ML-r2SCAN+rVV10 gives Ag4MgBr6 (space group R-3c) an electron mass m* in the basal (ab) plane of 0.279 m₀.
ML-r2SCAN+SOC predicts that trigonal tristrontium dibismuthide (space group P-3m1, #164) has a spin splitting of the conduction band of 0.0 meV.
ML-r2SCAN gives CdCuGe2As4 (space group I-42m) a mean sound velocity v_m of 2.37 km/s.
ML-r2SCAN predicts that orthorhombic Sc5Au6Al (space group Immm, #71) has a reflectivity at 450 nm of 37.5 %.
ML-DD-r2SCANH with spin-orbit coupling predicts that monoclinic NdAsO3 (space group P2_1/c, #14) (remark: 4f levels left out) has an E_g^dir − E_g (DD-r2SCANH) of 0.103 eV.
ML-r2SCAN predicts that Hf2Co2C (space group Immm) has a minimum Drude plasma frequency over polarization directions of 2.11 eV.
ML-r2SCAN gives La2Co4AlGe3 (space group C2/m) a lowest plasma frequency ω_p of 1.62 eV.
ML-r2SCAN gives HfRhPdGa (space group F-43m) a volume of 15.8 Å³ per atom.
ML-r2SCAN predicts that tetragonal Tm2In9Ni3Au14 (space group P4mm, #99) has an imaginary part of the interband dielectric function at 0.75 eV of 68.
ML-r2SCAN predicts that trigonal PdCa2Zn3 (space group P-3m1, #164) has a reflectivity at 633 nm of 72.6 %.
ML-r2SCAN gives BaCu2V2O8 (space group I41/acd) (at 300 K) a heat-capacity-weighted anharmonic linewidth (% of frequency) of 2.44.
ML-r2SCAN gives tetragonal ordered Ho4Al2.25In0.75Sn (space group I-4m2, #119) a lowest plasma frequency ω_p of 1.23 eV.
ML-r2SCAN gives tetragonal SrMgPt2Ga (space group I-4m2, #119) an elastic constant C66 of 31.8 GPa.
ML-r2SCAN predicts that Zr3AlFe2Co2 (space group Pc) has a fraction of daylight transmitted by a 10-nm-thick film of 18.5 %.
ML-r2SCAN predicts that hexagonal Hf6ZnBi2 (space group P-62m, #189) has an E_ZPE of 22.1 meV per atom.
ML-r2SCAN gives Ir5AuGa6 (space group Immm) a fraction of daylight transmitted by a 10-nm-thick film of 30.3 %.